Machine-learning estimates, not calculations

Formula & Symmetry & Case & Functional & Result \\
\hline
wurtzite GaN & - & substitutional La on the Ga sublattice beside a Ge atom occupying a Ga site & surrogate HSE06 & pair binding energy (Ge_Ga(+1) + La_Ga(0) → Ge_Ga–La_Ga(+1)) 0.11 eV \\
corundum (Al2O3) & - & Lu on Al's site next to Sc on Al's site & surrogate HSE06 & binding energy at E_F = the conduction band's bottom 0.9 eV \\
cubic Sc2O3 & - & single Zr atom replacing Sc paired with a single S atom replacing O at nearest-neighbour distance & ML-HSE06 & stabilization energy of the pair in S_O(+4) + Zr_Sc(+1) → S_O–Zr_Sc(+5) -1.09 eV \\
monoclinic HfO2 & P21/c & N at an interstitial site and one Be atom in place of a host Hf atom side by side & surrogate HSE06 & energy lowering upon pairing, Be_Hf(-2) + N_i(-1) → Be_Hf–N_i(-3) 0.3 eV \\
zinc-blende InP & - & one F atom in place of a host P atom with the P interstitial as its nearest neighbour & ML-predicted HSE06 & reaction energy gain for F_P(0) + P_i(0) → F_P–P_i(0) 2.13 eV \\
rutile TiO2 & - & substitutional P on the Ti site paired with F occupying one O site at nearest-neighbour distance & surrogate HSE06 & binding energy (positive if they attract) (between neutral defects) 0.27 eV \\
bixbyite In2O3 & Ia-3 & Mg-on-In substitution and P on the In sublattice on neighbouring sites & ML-estimated HSE06 & complex binding energy with E_F at the conduction band's bottom 0.89 eV \\
diamond (C) & - & P on C's site next to Pd on C's site & surrogate HSE06 & binding energy of the -1 complex 2.9 eV \\